Estimates, from a fitted model

For each compound: ML-estimated elastic constant C11 [GPa]; ML-estimated characteristic Debye temperature [K]; ML-estimated shear modulus [GPa]; ML-estimated volume modulus [GPa]; ML-estimated polycrystalline Young's modulus [GPa]
SrCl₁.₉Br₀.₁: 67 241 15.2 35 38.6
AlTiNb (#229): 190 385 59 130 159
Cu2.2492Pd0.7Al0.9088Be0.142: 200 355 58 150 159
Al₄InAs₅: 110 348 38.8 71 97
Ba₂PbV₂O₈ (#166): 110 287 29.7 69 77
Rb₃N: 18 103 3.31 10 8.9
EuSnCd: 90 199 25.6 41 62
Nb₀.₁₇Mo₀.₈₃: 420 429 115 240 304
V₂.₁₆Mn₀.₅₄Ga: 220 435 74 150 190
WS₁.₉₈O₀.₀₂ (#160): 260 261 41.8 58 102
Al15Mn35Ir50: 370 343 118 230 291
Ca0.96Mn0.04O2H2: 100 408 21.1 33 52
DySi2Ni2Ge2C: 220 394 66 130 167
Rb2AgBiCl6 (Fm-3m): 44 164 8.9 27 23.2
TlHgF₃ (#221): 80 156 13.4 48 35.2
Zr0.9Ti0.1Br3.23: 27 145 8.1 14 21.5
Al0.8Co6.32Mo0.0264W0.8536: 280 459 102 210 267
CsRbCl₂: 37 165 8.5 17 21.6
CsMnTlCl6: 23 134 6.5 14 16.5
KPt₅: 230 258 69 160 182
Ba₀.₉₂Sr₀.₀₈O: 120 287 36.3 75 94
Fe₀.₄C₀.₆: 410 704 125 240 312
Ca₀.₅La₀.₅Ag: 64 179 16.2 45 43.9
Rb3AgCr2O8: 50 224 11.9 32 30.4